Properties predicted by machine learning for real and hypothetical materials (not calculations):

ML-DFT-r2SCAN run on monoclinic Ti2Mn7Si10Ge8 (C2/c, monoclinic), Ge/Si site exchange, charge: 0 finished: E_f (close antisite pair) = 0.0 eV
ML-r²SCAN+rVV10 run on CuPd (110) bonded to V-terminated V3Si (001) (remark: this method failed a lab check) finished: ideal work of separation (W_sep) = 4.1 J m-2
ML-DFT-r2SCAN run on rhombohedral ordered Rb0.8Cs0.2H (R-3m, rhombohedral) finished: effective hole mass = 1.2 m_0
ML-r²SCAN with HSE06's shift run on amorphous Al77B13Ta10 oxide (remark: a learned potential made the glass; this method failed a lab check) finished: predicted E_Tauc = 5.3 eV